# ML estimates for possibly hypothetical materials (not simulated directly)

Calculations on Cs₂MnP₂O₇ in No. 62 with ML-r2SCAN+U yield a bandgap calculated with spin–orbit coupling (SOC) of 4.1 eV.
With ML-r2SCAN shifted to the HSE06 gap, we obtain for ScNbO4 in P2/c an Abbe's number of 30.
With ML-r²SCAN, we obtain for La3FeGa3Ge2 in P-62m a resistivity × MFP along the best axis of 65 ×10⁻¹⁶ Ω m².
Calculations on SrLa5Co2IrPt3 in P63/mmc with ML-r²SCAN yield a reflectance at 633 nm of 52 %.
With ML-r²SCAN, we obtain for TiFeIrSi in No. 216 a first moment of the normalized phonon density of states of 224 cm^-1.
Calculations on La₂CuIn in No. 123 with ML-r²SCAN yield a reflectance at 450 nm of 56 %.
With ML-r2SCAN+U, we obtain for PbFe₂F₆ in No. 136 a maximum phonon frequency of 483 cm^-1.
With ML-r²SCAN, we obtain for EuCuON in P4/nmm an imaginary part of the dielectric constant at a wavelength of 633 nm of 3.
Calculations on PrTiO₃(100) surface in No. 62 with ML-r2SCAN+U (remark: 4f levels left out) yield an estimated surface gap of 0.9 eV.
Calculations on MgBeS₂ in No. 26 with ML-r²SCAN yield a vibrational Helmholtz energy A_vib at 100 K of 57 meV/atom.
With ML-r²SCAN, we obtain for Mg₂Pd₃O₈ in No. 12 a bandgap calculated with spin–orbit coupling (SOC) of 1.5 eV.
Calculations on KTlPb₂Br₆ in No. 146 with ML-r2SCAN+rVV10 yield an estimated direct band gap of 3.0 eV.
With ML-r²SCAN, we obtain for Ag3SiP7 in P21/m a vibrational Helmholtz energy A_vib at 298 K of 5 meV/atom.
Calculations on BaYAgSe₃ in No. 63 with ML-r²SCAN yield a bulk modulus of 47 GPa.
With ML-r²SCAN, we obtain for LaErNi₄Ga₂ in No. 187 an elastic modulus (E) of 99 GPa.
With ML-r2SCAN with HSE06 band edges, we obtain for the VIr₃–InGaP₂(001) interface (remark: this method failed a lab check) a p-type barrier height of 0.9 eV.